Machine-learning estimates, not calculations

crystal & method & W_sep [J m-2] \\
\hline
P4/mmm TiAlN2(001) [rock salt (100)] on Fd-3m LuIr2(110) & surrogate r2SCAN+rVV10 & 3.3 \\